Surrogate-model predictions

Zr(0001)/wurtzite-structured BeO(11−20) stack by surrogate r2SCAN+rVV10 (remark: this method failed a lab check: a work of adhesion's change between two substrates) -> separation work 1.32 J/m^2
tetragonal Ti5Se4(100)/tetragonal ZnSnP2(110) stack by surrogate r2SCAN+rVV10 (remark: this method failed a lab check: work of separation) -> ideal work of separation (W_sep) 0.69 J/m^2
δ-NbN(100)/trigonal Ta2C(01-11) stack by surrogate r2SCAN+rVV10 -> ideal work of separation (W_sep) 3.18 J/m^2
bcc Ta(110)/cubic CoGa(111) stack by surrogate r2SCAN+rVV10 -> ideal work of separation (W_sep) 4.88 J/m^2